{"compound": "cadmium(0001) coating on Sr-terminated strontium stannate (010)", "method": "ML-r2SCAN+rVV10", "remark": "this method failed a lab check", "ideal work of separation (W_sep) [J m-2]": 0.64}
{"compound": "Ru(0001) on MgF2(100) (rutile structure)", "method": "ML-r2SCAN+rVV10", "remark": "this method failed a lab check", "ideal work of separation (W_sep) [J m-2]": 0.50}